Estimates, from a fitted model

# ML-estimated forbidden gap [electron volts]; ML-estimated Debye temperature [kelvin]
Rb2Ca3Se4O12 = 5.1 280
Cs2RbCeCl6 = 3.6 150
Sr3Sc2Cu1.8Mg0.2S2O5 (I4/mmm) = 3.1 380
K1.7Rb0.3In3AgSe6 (C2/c) = 1.7 170
In0.75Al0.25Se2Ag = 1.6 180
WLa2S6 = 1.6 260
CsTiPSe5 = 1.3 170
Dy0.61Yb1.39Se3 = 1.3 210
TlS1.85Se0.15 = 1.8 150
Te0.42PbW0.18S0.05O0.35 = 0.46 150
Ba0.15C3H3O7Sr0.85 = 4.5 330
KAl0.46Te1.54O6 = 2.5 400
Ga2Te0.95S0.05Se2 = 2.0 210
Al0.95Ga0.05N = 5.9 930
ZnCd7Se8 = 1.8 190
Te0.9S0.1Se3 = 1.5 160
Ga0.98Co2.02O4 = 2.4 540
CuGa0.44In0.56Te2 = 1.1 210
Cu2.8Ni0.2N0.98O0.05 = 1.4 300
Sm2O4Sr = 5.0 390
InAs0.52Sb0.48 = 0.13 220
Sr3HoIrO6 = 2.5 380
InTe2HO6 (Pbca) = 4.0 260
Li0.14Na0.86AsSe2 = 1.7 190
Ga3Al4SmO12 = 5.9 660
TaScGd2O7 = 4.5 450
GaSb0.05P0.95 = 2.1 430
Cu0.5Ge0.7Si0.3Eu1.75O4 = 2.2 360
MgCaBaSb2 = 0.9 230
Ag3Sr3B2P5 = 1.4 280
KSbSi3O9 = 5.6 510
CdTe0.99S0.01 = 1.5 160